Estimates from a network trained on simulations for real and hypothetical materials (not simulated directly).

ML-r²SCAN+rVV10 run on Fm-3m platinum(100) grown on P42/mnm magnesium tantalate (101) finished: shortest film–substrate distance = 2.05 Å
ML-r²SCAN+rVV10 run on Fm-3m Co(110) on Pnma GdGaO3(001) finished: shortest film–substrate distance = 1.91 Å
ML-r²SCAN+rVV10 run on P-4m2 CdZnTe2(100) [zincblende (110)] grown on P6/mmm LaCu2(10-11) finished: shortest film–substrate distance = 2.46 Å
ML-r²SCAN+rVV10 run on Pmn21 silver thioarsenate (110) grown on R-3m RbNdS2(0001) finished: shortest film–substrate distance = 2.97 Å
ML-r²SCAN+rVV10 run on P63mc KSnAs(10-10) on Cc Ga2Se3(010) finished: shortest film–substrate distance = 2.55 Å
ML-r²SCAN+rVV10 run on P63/mmc Na3Sb(10-10) on I4/mmm Ba4Sb2O(001) finished: shortest film–substrate distance = 3.10 Å
ML-r²SCAN+rVV10 run on I41/amd tungsten monoboride (001) grown on P-6m2 LiPd(10-10) finished: shortest film–substrate distance = 2.06 Å
ML-r²SCAN+rVV10 run on R-3m sodium bifluoride (11-20) grown on R-3m antimony telluride (0001), coincidence cell 2 finished: shortest film–substrate distance = 3.19 Å
ML-r²SCAN+rVV10 run on P21/m hafnium triselenide (101) grown on P4/mmm TiAlN2(001) [rock salt (100)] finished: shortest film–substrate distance = 2.47 Å
ML-r²SCAN+rVV10 run on Fm-3m strontium telluride (100) grown on P-6m2 tungsten carbide (11-20) finished: shortest film–substrate distance = 2.67 Å
ML-r²SCAN+rVV10 run on I4/mmm indium(110) grown on Cmcm strontium pyrotantalate (010) finished: shortest film–substrate distance = 2.42 Å
ML-r²SCAN+rVV10 run on Pnnm indium monosulfide (010) grown on R-3c gallium fluoride (0001) finished: shortest film–substrate distance = 2.09 Å
ML-r²SCAN+rVV10 run on P-3m1 Co2AlSi2(11-20) on Cmcm TlI(010) finished: shortest film–substrate distance = 2.69 Å
ML-r²SCAN+rVV10 run on Pm-3n Mo3Ga(100) grown on P63/mmc potassium phosphide (10-10) finished: shortest film–substrate distance = 2.45 Å
ML-r²SCAN+rVV10 run on F-43m BeTe(110) on R-3m B6O(0001) finished: shortest film–substrate distance = 1.83 Å
ML-r²SCAN+rVV10 run on P6/mmm LaCu2(10-11) grown on Fm-3m zirconia(110) finished: shortest film–substrate distance = 2.20 Å